formula  theory  remark  static dielectric constant
amorphous Zr56Fe21La14Al9 oxide  ML-r2SCAN meta-GGA  a learned potential made the glass  21.3